ML-r²SCAN gives ordered In₀.₅Ga₀.₅HO₂ (P6₃mc) an orientation-averaged linear expansion coefficient α(300 K) of 6.9 ppm/°C. ML-r²SCAN predicts that BaN₇ (P2₁/c) has a compression modulus of 30.5 GPa.